Rough figures, taken from calculations and perturbed at random

Calculations on Mn occupying one Ga site paired with Ge at a site normally held by Ga at nearest-neighbour distance in wurtzite GaN [P63mc] with approximate HSE06 yield a Fermi-level-dependent binding energy at the conduction band's bottom of 0.64 eV. With approximate HSE06, we obtain for Ti at a site normally held by Hf with a vacancy left by a missing O atom as its nearest neighbour in o-HfO2 [Pca21] an energy of the -1/-2 transition above the valence band top of 5.46 eV.